Approximate values from a learned model for real and hypothetical materials:

With ML-DFT-r2SCAN, we obtain for W9Co3Y (space group No. 12) a visible light transmittance of a 10 nm film of 15.8 %.
Calculations on HfBr4 (space group P21/c) with ML-r2SCAN with spin–orbit coupling yield a VB spin-splitting coefficient α of 0.0000 eV Å.
Calculations on NiSn3Sr2 (space group No. 25) with ML-DFT-r2SCAN yield an optical reflectivity R at 550 nm of 46.8 %.
Calculations on a film of hexagonal MoC(10-10) on half-Heusler NbFeSb(110) with ML-r2SCAN+rVV10 with HSE06 band edges (remark: this method failed a lab check) yield a hole Schottky barrier of 0.87 eV.